# Properties predicted by machine learning (not calculations)

## melt-quenched amorphous In20.6Ga10.9Mg10.5O57.9
ML-r2SCAN+rVV10 results
remark: a learned potential made the glass
gravimetric density: 5.73 g cm⁻³

## amorphous HfO2–CaO–TiO2 (70 mol% HfO2, 21 mol% CaO, 9 mol% TiO2)
ML-r2SCAN+rVV10 results
remark: a learned potential made the glass
gravimetric density: 7.74 g cm⁻³

## melt-quenched amorphous GeTeSeS (atomic ratio Ge:Te:Se:S = 23:18:26:33)
ML-r2SCAN+rVV10 results
remark: a learned potential made the glass
gravimetric density: 3.83 g cm⁻³

## amorphous Hf47La31Ti22 oxide
ML-r2SCAN+rVV10 results
remark: a learned potential made the glass
gravimetric density: 7.25 g cm⁻³

## amorphous Zn42Te39Si19 oxide
ML-r2SCAN+rVV10 results
remark: a learned potential made the glass
gravimetric density: 4.92 g cm⁻³

## amorphous Y51La28Al21 oxide
ML-r2SCAN+rVV10 results
remark: a learned potential made the glass
gravimetric density: 5.15 g cm⁻³

## amorphous Si71Mg17Ba12 oxynitride with 25% N
ML-r2SCAN+rVV10 results
remark: a learned potential made the glass
gravimetric density: 3.13 g cm⁻³

## melt-quenched amorphous Hf17.7Ta10.9Sc3.5O67.9
ML-r2SCAN+rVV10 results
remark: a learned potential made the glass
gravimetric density: 8.45 g cm⁻³